At the ML-r2SCAN level, W9PdAs7 (P-6, #174) shows a plasma frequency of 2.07 eV.